In2MgSb2 (P-3m1) | ML-r²SCAN+rVV10 | estimated band gap: 0.0 eV
Sc3Rb6CsSbBrO10 (F-43m) | ML-r²SCAN+rVV10 | estimated band gap: 3.2 eV
Ba2ReSbF12 (C2/c) | ML-r2SCAN meta-GGA | estimated band gap: 1.3 eV
Be4LaHo3Si4 (P-3m1) | ML-r2SCAN meta-GGA (remark: 4f levels left out) | estimated band gap: 0.0 eV